Output of a DFT surrogate for materials that may not exist (not simulated directly):

Calculations on Sc3Mo2P3Pd11 (Fm-3m) with ML-r²SCAN yield a shear modulus of elasticity of 58 GPa.